an ML model of the study of adsorption in HSE06+D4 (starting from r²SCAN's structures) gives the Cu₃Ir₄Si(001) surface (Pmm2, no. 25) a ΔE_ads(CO) at the HSE06-D4 level of -2.17 eV. an ML model of the study of adsorption in HSE06 (starting from r²SCAN+rVV10's structures) predicts that the ordered In₀.₇₅Al₀.₂₅P(210) surface (P4̄3m, no. 215) has an energy of hydrogen adsorption with the Heyd–Scuseria–Ernzerhof (HSE06) functional of -0.12 eV. ML-BEEF-vdW, on RPBE's structures predicts that the Cu₂Dy₃Ge₃(010) surface (Cmcm, no. 63) has an energy of adsorption E_ad of hydrogen at the BEEF-vdW level of -0.24 eV. ML-r2SCAN gives the As₃H₂Mn₄N₂Pd₉Zr₁₂(011̄8) surface (R3̄m, no. 166) an E_ads(N) from r2SCAN of -2.24 eV. ML-RPBE predicts that the Al₂Fe₃(001) surface (I4, no. 79) has a DFT-RPBE adsorption energy E_ads of S of -1.73 eV. ML-RPBE predicts that the AlAs₈Pd₃Tb₄(102) surface (P4/nmm, no. 129) has a DFT-RPBE adsorption energy E_ads of H of -0.25 eV. an ML model of the study of adsorption in HSE06+D4 (starting from r²SCAN's structures) gives the Cs₂Pu₄Se₃Te₃(101̄0) surface (P6₃/mmc, no. 194) a ΔE_ads(CO) at the HSE06-D4 level of -0.90 eV. ML-RPBE gives the Ga₅Nd₂Si₃(112) surface (P4̄m2, no. 115) a DFT-RPBE adsorption energy E_ads of H of -0.03 eV. ML-RPBE predicts that the AlSb₃Zr₂(001) surface (P4̄m2, no. 115) has a DFT-RPBE adsorption energy E_ads of H of 0.04 eV. ML-r2SCAN predicts that the CaN₂SnZn(001) surface (P4/nmm, no. 129) has an E_ads(F) from r2SCAN of -0.55 eV. ML-RPBE gives the (111) surface of V2As4Ru3Rh (P-1) a DFT-RPBE adsorption energy E_ads of N of -0.10 eV. ML-r2SCAN predicts that the Cr₃S₈Ta(0001) surface (R3̄m, no. 166) has a r2SCAN-calculated adsorption energy E_ads for NH₂ of 0.31 eV. an ML model of the study of adsorption in HSE06 (starting from r²SCAN's structures) predicts that the As₂SiV₄(100) surface (I4/mcm, no. 140) has a ΔE_ads(CO) at the HSE06 level of -2.15 eV. ML-RPBE predicts that the BNb(111) surface (Cmcm, no. 63) has a DFT-RPBE adsorption energy E_ads of S of -2.28 eV. an ML model of the study of adsorption in HSE06 (starting from r²SCAN's structures) gives the GeNiSb₂(301) surface (P2₁/c, no. 14) an energy of hydrogen adsorption with the Heyd–Scuseria–Ernzerhof (HSE06) functional of 0.01 eV. an ML model of the study of adsorption in HSE06+D4 (starting from r²SCAN's structures) gives the Al₂V₅(112) surface (C2/m, no. 12) a ΔE_ads(OH) at the HSE06-D4 level of -2.17 eV. an ML model of the study of adsorption in HSE06+D4 (starting from r²SCAN+rVV10's structures) predicts that the (111) surface of CaPdAlSi2 (I-4m2) has a ΔE_ads(CO) at the HSE06-D4 level of -0.87 eV. an ML model of the study of adsorption in HSE06+D4 (starting from r²SCAN's structures) predicts that the MoSbZr(210) surface (Pnma, no. 62) has a ΔE_ads(CO) at the HSE06-D4 level of -2.53 eV. an ML model of the study of adsorption in HSE06+D4 (starting from r²SCAN's structures) predicts that the HfLu₄O₈(001) surface (Cmcm, no. 63) has a ΔE_F* (HSE06+D4) of 0.25 eV. ML-RPBE predicts that the (132) surface of Sr2Pd2Ge (C2/c) has a DFT-RPBE adsorption energy E_ads of C of 3.22 eV. ML-r2SCAN gives the Al₆Y(201) surface (P4/nbm, no. 125) a r2SCAN-calculated adsorption energy E_ads for CO of -1.12 eV. ML-RPBE predicts that the AlN₃Sr₃(100) surface (P2₁/c, no. 14) has a ΔE_ads(OH) at the RPBE level of -1.01 eV. an ML model of the study of adsorption in HSE06+D4 (starting from r²SCAN's structures) predicts that the MgMo₂Nb₄Zn(100) surface (P4₂/mnm, no. 136) has a ΔE_ads(CO) at the HSE06-D4 level of -2.91 eV. ML-RPBE gives the Al₄Pd₃Y₂Zn(110) surface (P4̄m2, no. 115) a DFT-RPBE adsorption energy E_ads of H of -0.45 eV.